crystal  space group  method  stiffness coefficient c13 [GPa]
ordered HgTe0.5S0.5  R3m, #160  ML-r2SCAN+rVV10  36
Hf3Ta5C8  R-3m, #166  ML-DFT-r2SCAN  168
Sc4Ni7Ge5  C2/m, #12  ML-DFT-r2SCAN  91
Y6AlTe5  C2/m  ML-DFT-r2SCAN  44
HoNi2Al5  Immm, #71  ML-DFT-r2SCAN  62
Y2RhIrB2N2  P-4m2, #115  ML-DFT-r2SCAN  146
SIr4Ge2  R-3m, #166  ML-DFT-r2SCAN  136
MgCrPd6  P4/mmm, #123  ML-DFT-r2SCAN  134